Si0.78125Ge0.09375Sn0.125/AlAs heterojunction, pseudomorphic on Si0.03Ge0.97(001) by ML-HSE06 + SOC (remark: this method failed a lab check) → ΔEv (Si0.78125Ge0.09375Sn0.125 relative to AlAs) 0.7 eV